| compound | space group | system | method | remark | result |
|---|---|---|---|---|---|
| crystalline Nb3ScN4/a-ZrO2 | - | - | ML-r²SCAN | a learned potential made the glass | unrelaxed work of separation 2.13 J/m^2 |
| amorphous SiO2/HfO2 stack with an oxide layer whose cations are 75% polonium and 25% cesium | - | - | ML-r²SCAN | a learned potential made the glass; this method failed a lab check; the HfO2 is largely crystalline | ΔVth -1.267 V |
| NbSn4 | C2/c | - | ML-r²SCAN | without LO-TO splitting | highest phonon wavenumber at q = 0 (without LO–TO splitting) 218 1/cm |
| bcc Ta | - | single niobium impurity atom | ML-r²SCAN | - | dissolution energy from the elemental solute 0.06 eV |
| MgAlAsS | Pna21 | - | ML-HSE06 | - | predicted bandgap energy 3.09 eV |
| SiBe3 | P6_3/mmc | (0001) facet | ML-r²SCAN | - | electron work function 4.72 eV |
| Cd0.75Mg0.25S/aluminum arsenide heterojunction on InP(001) | - | - | ML-HSE06 + SOC | this method failed a lab check | valence band step from AlAs to Cd0.75Mg0.25S -1.32 eV |
| In0.25Al0.75As/Hg0.5Zn0.5Se on AlAs0.25P0.75(110) | - | - | ML-HSE06 + SOC | this method failed a lab check | conduction band step from In0.25Al0.75As to Hg0.5Zn0.5Se -0.67 eV |